ML estimates

- B3O3F3(10-11) (R-3c, No. 167): ML-r²SCAN+rVV10 VBM depth below vacuum 9.47 eV
- molybdenum sulfoselenide(01-11) (P-3m1, No. 164), from the bulk band edges: ML-HSE06 hybrid DFT VBM depth below vacuum 5.41 eV
- Cr7Ga2Fe14Si6 (P-6m2, No. 187): ML-r2SCAN meta-GGA G-modulus 90 GPa
- InB2(111) (C2/c, No. 15): ML-r2SCAN meta-GGA workfunction 4.18 eV
- Ir(001) in contact with trigonal boria-type B2O3(01−11): ML-r²SCAN+rVV10 with HSE06 band edges Schottky barrier Φn 4.08 eV
- amorphous Sb–Se–S (16 at.% Sb, 80 at.% Se and 4 at.% S): ML-r²SCAN with HSE06's shift (remark: a learned potential made the glass; this method failed a lab check) predicted Tauc optical gap 1.26 eV
- Ca2Zr7Al2As2O24(11-23) (R-3, No. 148): ML-r2SCAN meta-GGA VBM depth below vacuum 6.75 eV
- Pt3Ga/AlGaN2(0001) stack: ML-r²SCAN with HSE06 band edges (remark: this method failed a lab check) Schottky barrier Φn 2.31 eV
- HfSi/AlGaN2(0001) stack: ML-r²SCAN with HSE06 band edges (remark: this method failed a lab check) Schottky barrier Φn 1.37 eV
- In0.3125Ga0.6875As/Al0.125Ga0.875Sb, coherently strained to (001)-oriented InP: ML-HSE06 with spin–orbit coupling (remark: this method failed a lab check) VBM of In0.3125Ga0.6875As relative to Al0.125Ga0.875Sb -0.70 eV
- Sr2Sn2P3O13 (I-4, No. 82): ML-r2SCAN meta-GGA ion-clamped dielectric constant 3.37
- Hf3MnIr2 (P-3m1, No. 164): ML-r2SCAN meta-GGA enthalpy of formation -0.74 eV/atom
- Al(001) in contact with zircon-type ZrSiO4(100): ML-r²SCAN+rVV10 with HSE06 band edges Schottky barrier Φn 1.48 eV
- NbV3O8 (Amm2, No. 38), diffusion of interstitial oxygen, ion charge: -2, path: the easiest: ML-r²SCAN+U on a learned potential's paths E_mig 0.57 eV
- amorphous Sn0.9Mg0.1O1.45 on 4H-SiC: ML-r²SCAN with hybrid band edges (remark: a learned potential made the glass; this method failed a lab check) conduction band offset (barrier for electrons) -1.85 eV
- monoclinic SrBi2O4(100)/tetragonal Cu2ZnSnS4(100) junction: ML-r²SCAN+rVV10 with HSE06 band edges VBM of SrBi2O4 relative to Cu2ZnSnS4 0.20 eV